Estimates, from a fitted model

# ML-estimated shear modulus [GPa]; ML-estimated melting temperature [kelvin]; ML-estimated formation enthalpy [eV atom⁻¹]
Ti2AlC0.61N0.39 = 120 2300 -0.93
Cr2O8TaV = 80 2000 -2.59
NdSeF = 49 1900 -3.16
ScNbNi2Sb2 = 60 1600 -0.64
AsCd2Sb3Si2 = 26 890 -0.07
Zr4Ta2O5 = 110 2400 -2.61
RbZnAs = 23 1200 -0.54
Mn2CuB = 90 1400 -0.17